ML estimates for known or invented materials:

Q: What does ML-DD-RSH-CAM give for the P vacancy (V_P) in SrIn2P2 (space group P63/mmc) (remark: further charges may be stable)?
A: The (0/-1) CTL above the VBM is 0.46 eV.